Machine-learning estimates, not calculations

Calculations on the complex formed by P at the O position and Al at the Hf position in ferroelectric orthorhombic HfO₂ with ML-estimated HSE06 hybrid DFT yield a pair binding energy (isolated defects minus complex) for (Al_Hf–P_O)⁶⁺ from Al_Hf⁻ + P_O⁷⁺ of 3.49 eV.